* LiMg26O26Br (space group F-43m): ML-HSEsol predicted energy gap 5.5 eV
* Rb2InGaO4 (space group I4mm): ML-DFT-HSE06 ε_∞ 3.1
* InBa₂Te₂ (space group #15): ML-DFT-r2SCAN ω_p 1.4 eV
* IrNi₄Ba₂Sb₃ (space group #115): ML-DFT-r2SCAN ω_p 3.3 eV
* amorphous SiO2/HfO2 with an oxide layer of 75% Ce and 25% Tc: ML-DFT-r2SCAN (remark: a learned potential made the glass; this method failed a lab check; the HfO2 is largely crystalline) ΔV_th -0.45 V
* NaTa3O8 (space group P21/c), (101) surface, from the bulk band edges: ML-DFT-HSE06 ionization potential 9.4 eV
* C₁₇H₁₂F₄O (space group #2): ML-r2SCAN+rVV10 m_h 10 m0
* GaEu₄B₃O₁₁F₂ (space group #129): ML-DFT-HSE06 predicted energy gap 2.7 eV
* P6/mmm AlB2(0001) on P3121 GeO2(10-11): ML-r2SCAN+rVV10 with HSE06 band edges (remark: this method failed a lab check) barrier height Φ_Bn 0.4 eV
* Al₀.₅Ga₀.₅As/AlAs₀.₇₅Sb₀.₂₅ heterostructure (substrate: InP(001)): ML-HSE06 + spin-orbit coupling (remark: this method failed a lab check) conduction band offset E_c(AlAs₀.₇₅Sb₀.₂₅) − E_c(Al₀.₅Ga₀.₅As) 0.0 eV
* NaS₂ (space group #164): ML-r2SCAN+U+rVV10 and HSE06 low-frequency dielectric constant 6.2
* In₀.₁₈₇₅Al₀.₆₂₅Ga₀.₁₈₇₅P/In₀.₂₅Al₀.₁₂₅Ga₀.₆₂₅As heterostructure (substrate: GaSb(001)): ML-HSE06 + spin-orbit coupling (remark: this method failed a lab check) valence band offset E_v(In₀.₁₈₇₅Al₀.₆₂₅Ga₀.₁₈₇₅P) − E_v(In₀.₂₅Al₀.₁₂₅Ga₀.₆₂₅As) -0.4 eV
* Y₃Si (space group #62), (101) face: ML-DFT-r2SCAN energy of fluorine adsorption with the regularized-restored SCAN (r²SCAN) functional -3.6 eV
* HgInGaTe4 (space group P212121), Ga on Te's site, in the growth that favours it most: ML-r2SCAN+rVV10 with HSE06 band edges (remark: further charges may be stable) formation energy (E_F = E_g/2) 2.0 eV
* Zr₃Ca₅O₁₁ (space group #2): ML-DFT-r2SCAN low-frequency dielectric constant 21
* Ba(IO3)2 (space group Cc), Ba and I on each other's sites, charge: 0: ML-DFT-r2SCAN E_f (close antisite pair) 2.9 eV